Estimated by a model fitted to DFT

Compound	Method	Remark	Work of separation W$_{sep}$ [J m-2]
film of tetragonal InGaSb$_2$(100) [zincblende (110)] on monoclinic SrAl$_4$O$_7$(001)	estimated r2SCAN+rVV10	-	1.08
film of defect chalcopyrite ZnIn$_2$Se$_4$(100) on orthorhombic SrSnO$_3$(010)	estimated r2SCAN+rVV10	-	0.36
film of perovskite LaLuO$_3$(100) on cubic BaZrO$_3$(110)	estimated r2SCAN+rVV10	-	2.81
Sb(0001) on V-ended V2AlC(0001) (211 MAX structure)	estimated r2SCAN+rVV10	this method has passed no lab check, and failed one on pairs that react	2.22
Pt(111) deposited on β-YF3-structured YF$_3$(111)	estimated r2SCAN+rVV10	this method failed a lab check: a work of adhesion's change between two substrates	0.59
film of cubic Nb$_3$Ge(111) on bcc Ta(111)	estimated r2SCAN+rVV10	-	4.4
film of TiSi$_2$(021) [Cmcm] on rhombohedral CdCN$_2$(01$\bar{1}$2)	estimated r2SCAN+rVV10	this method failed a lab check: work of separation	0.9
film of TiSi$_2$(001) [Cmcm] on cubic RuGe(100)	estimated r2SCAN+rVV10	this method failed a lab check: work of separation	3.17